Estimated by a model fitted to DFT

* In0.5Ga0.5As, with In and Ga in alternate (001) planes (the real alloy is mostly random), complex of C at a site normally held by As and a single Na atom replacing In at nearest-neighbour separation: surrogate HSE06 binding energy for all-neutral constituents 0.38 eV
* wurtzite AlN (space group P63mc), interstitial Cl atom adjacent to Si on the Al sublattice: estimated HSE06 complex binding energy for total charge +2 -0.46 eV